Machine-learning estimates, not calculations

Crystal & Method & Remark & Work of interfacial separation [J m⁻²] \\
\hline
film of tetragonal In(110) on trigonal Er2O2Se(01-11) & ML-r2SCAN+rVV10 & this method failed a lab check: work of separation & 0.64 \\